Estimates, from a fitted model

compound | ML-estimated static dielectric constant
MgAl₂P₂O₉ 4.82
BaCaSi₄O₄N₄ 10.6
Gd₂Er₂MnO₇ 18.8
PrAlSe₃ 17.3
AlVO₄ 8.3
Cs₃Lu₂Cl₉ 7.1
SrSiAs₂ 16.4
K₄FeNbO₆ 11.0